{"formula": "LiScSe₄Zr", "sg": "Imma", "xc": "ML-DFT-r2SCAN", "estimated bandgap energy [eV]": 0.90}
{"formula": "ErHfSi₂Zn", "sg": "P4/mbm", "xc": "ML-DFT-r2SCAN", "remark": "4f levels left out", "estimated bandgap energy [eV]": 0.00}
{"formula": "NP₇Sb₄Ti₂₄", "sg": "I4̄m2", "xc": "ML-DFT-r2SCAN", "estimated bandgap energy [eV]": 0.00}
{"formula": "InNb₃O₆", "sg": "Cmcm", "xc": "ML-DFT-r2SCAN", "estimated bandgap energy [eV]": 0.00}
{"formula": "Fe₆In₂N₃Rh₂Zr₄", "sg": "P3̄m1", "xc": "ML-DFT-r2SCAN", "estimated bandgap energy [eV]": 0.00}
{"formula": "Ca₂SeTe", "sg": "P4/mmm", "xc": "ML-r²SCAN+rVV10", "estimated bandgap energy [eV]": 2.01}
{"formula": "F₂H₁₄O₄Ti₁₃", "sg": "I4̄m2", "xc": "ML-r²SCAN+rVV10", "estimated bandgap energy [eV]": 0.00}
{"formula": "Bi₇Ge₄O₂₁Ta", "sg": "C2", "xc": "ML-DFT-r2SCAN", "estimated bandgap energy [eV]": 3.58}
{"formula": "Cu₇YZn₅", "sg": "Imm2", "xc": "ML-DFT-r2SCAN", "estimated bandgap energy [eV]": 0.00}
{"formula": "K₂NaRb₃Se₈Ta₂", "sg": "C2/c", "xc": "ML-r²SCAN+rVV10", "estimated bandgap energy [eV]": 2.27}
{"formula": "Ba3SrN2F2", "sg": "R3m", "xc": "ML-DFT-r2SCAN", "estimated bandgap energy [eV]": 1.40}
{"formula": "F₆InMoZn", "sg": "P312", "xc": "ML-r²SCAN+U", "estimated bandgap energy [eV]": 3.50}
{"formula": "Mg4HfO6", "sg": "I4cm", "xc": "ML-r²SCAN+U", "estimated bandgap energy [eV]": 4.17}
{"formula": "Sb₂Se₅Te", "sg": "Cmcm", "xc": "ML-r²SCAN+D4", "estimated bandgap energy [eV]": 0.00}
{"formula": "AgF₅Sc", "sg": "Immm", "xc": "ML-DFT-r2SCAN", "estimated bandgap energy [eV]": 0.97}
{"formula": "AlPdY₂", "sg": "Pmn2₁", "xc": "ML-DFT-r2SCAN", "estimated bandgap energy [eV]": 0.00}
{"formula": "Co₂NiPt₃", "sg": "Cmmm", "xc": "ML-DFT-r2SCAN", "estimated bandgap energy [eV]": 0.00}
{"formula": "Co₉ErGe₃Si₄Y₃", "sg": "I4₁/amd", "xc": "ML-DFT-r2SCAN", "remark": "4f levels left out", "estimated bandgap energy [eV]": 0.00}
{"formula": "N₂OZr₂", "sg": "Cc", "xc": "ML-DFT-r2SCAN", "estimated bandgap energy [eV]": 2.25}
{"formula": "CuAuTe", "sg": "C2/m", "xc": "ML-r²SCAN+rVV10", "estimated bandgap energy [eV]": 0.00}
{"formula": "Hf₄Ru₅Sc", "sg": "P4/mmm", "xc": "ML-DFT-r2SCAN", "estimated bandgap energy [eV]": 0.00}
{"formula": "Ag₄BaMgSn₃Sr", "sg": "P4̄m2", "xc": "ML-DFT-r2SCAN", "estimated bandgap energy [eV]": 0.00}
{"formula": "Be₂Ge₅N₈", "sg": "P2₁/m", "xc": "ML-DFT-r2SCAN", "estimated bandgap energy [eV]": 2.88}
{"formula": "Co₃CrNb₂PtRh₄", "sg": "P3̄m1", "xc": "ML-DFT-r2SCAN", "estimated bandgap energy [eV]": 0.00}
{"formula": "Ag₅Ba₁₂In", "sg": "Immm", "xc": "ML-DFT-r2SCAN", "estimated bandgap energy [eV]": 0.00}
{"formula": "HfMnN₂V₂", "sg": "P1", "xc": "ML-DFT-r2SCAN", "estimated bandgap energy [eV]": 0.00}
{"formula": "Co₉TiV₂", "sg": "P4/mmm", "xc": "ML-DFT-r2SCAN", "estimated bandgap energy [eV]": 0.00}
{"formula": "NiYZn₆", "sg": "P4/mmm", "xc": "ML-DFT-r2SCAN", "estimated bandgap energy [eV]": 0.00}
{"formula": "O₃SbY₃", "sg": "F4̄3m", "xc": "ML-r²SCAN+rVV10", "estimated bandgap energy [eV]": 0.82}
{"formula": "C₇H₅CuN₅O₃", "sg": "P1̄", "xc": "ML-r²SCAN+rVV10", "estimated bandgap energy [eV]": 1.61}
{"formula": "CuRhPt2", "sg": "P4/mmm", "xc": "ML-DFT-r2SCAN", "estimated bandgap energy [eV]": 0.00}
{"formula": "MgSnP", "sg": "C2/m", "xc": "ML-r²SCAN+rVV10", "estimated bandgap energy [eV]": 0.00}